Predictions of a model fitted to DFT for real and hypothetical materials (not simulated directly):

Within ML-r2SCAN+rVV10, thallium(0001)/lanthanum scandate (001) (remark: this method failed a lab check) is found to have a work of separation of 0.58 J/m².

Within ML-r2SCAN+rVV10, barium(110)/lanthanum oxychloride (001) (remark: this method failed a lab check) is found to have a work of separation of 0.41 J/m².

tin(100)/tantalum(V) nitride (110) was studied in ML-r2SCAN+rVV10 (remark: this method failed a lab check), where its work of separation equals 0.80 J/m².

Within ML-r2SCAN+rVV10, Cu₃Au(111)/vanadium disilicide (0001) (remark: this method failed a lab check) is found to have a work of separation of 2.99 J/m².

molybdenum(110)/gallium nitride (101̄0) was studied in ML-r2SCAN+rVV10 (remark: this method failed a lab check), where its work of separation equals 2.97 J/m².

Within ML-r2SCAN+rVV10, antimony(0001)/osmium diboride (210) (remark: this method failed a lab check) is found to have a work of separation of 1.20 J/m².

Within ML-r2SCAN+rVV10, antimony(0001)/WC-terminated ditungsten carbide (110) (remark: this method failed a lab check) is found to have a work of separation of 1.78 J/m².

Within ML-r2SCAN+rVV10, gallium(010)/O-terminated PtCoO₂(011̄1) (remark: this method failed a lab check) is found to have a work of separation of 2.24 J/m².

Within ML-r2SCAN+rVV10, Hf(0001) on RhSi(001) (FeSi structure) (remark: this method failed a lab check) is found to have a work of separation of 4.15 J/m².

Within ML-r2SCAN+rVV10, sodium(110)/rutile-structured titanium dioxide (101) (remark: this method failed a lab check) is found to have a work of separation of 1.19 J/m².

Cu₃Au(111)/potassium chloride (001) was studied in ML-r2SCAN+rVV10 (remark: this method failed a lab check), where its work of separation equals 0.39 J/m².

AgMg(110)/Y-terminated yttrium diboride (112̄1) was studied in ML-r2SCAN+rVV10 (remark: this method failed a lab check), where its work of separation equals 1.72 J/m².

Within ML-r2SCAN+rVV10, calcium(001)/gallium phosphate (011̄2) (remark: this method failed a lab check) is found to have a work of separation of 2.49 J/m².

Within ML-r2SCAN+rVV10, CuAu(101)/Sr-terminated strontium zirconate (101) (remark: this method failed a lab check) is found to have a work of separation of 0.97 J/m².

titanium nitride (001)/calcium stannate (001) was studied in ML-r2SCAN+rVV10 (remark: this method failed a lab check), where its work of separation equals 2.09 J/m².

Within ML-r2SCAN+rVV10, titanium nitride (001)/lanthanum gallate (010) (remark: this method failed a lab check) is found to have a work of separation of 2.12 J/m².